Calculated results with some random noise added

* β-silicon nitride (space group P6₃/m, No. 176), oxygen incorporated on the nitrogen sublattice complexed with a silicon antisite on the nitrogen site: approximate HSE06 (0/+2) defect level above the top of the valence band 2.38 eV
* 4H-silicon carbide, chlorine incorporated on the carbon sublattice complexed with titanium incorporated on the silicon sublattice: approximate HSE06 (0/+1) defect level above the top of the valence band 2.69 eV
* monoclinic hafnia (space group P2₁/c, No. 14), aluminum incorporated on the hafnium sublattice complexed with sulfur incorporated on the oxygen sublattice: approximate HSE06 (remark: Al_Hf–S_O(+7) has rearranged away from the named sites; the host may rearrange around Al_Hf–S_O(+7); Al_Hf–S_O(+7) may not be converged; the host may rearrange around Al_Hf–S_O(+5); Al_Hf–S_O(+5) may not be converged; a level of Al_Hf–S_O may be missing) (+5/+7) defect level above the top of the valence band 0.77 eV
* baddeleyite (zirconium dioxide), nitrogen incorporated on the oxygen sublattice complexed with strontium incorporated on the zirconium sublattice: approximate HSE06 (remark: N_O–Sr_Zr(0) has rearranged away from the named sites; the host may rearrange around N_O–Sr_Zr(0)) (-1/0) defect level above the top of the valence band 2.28 eV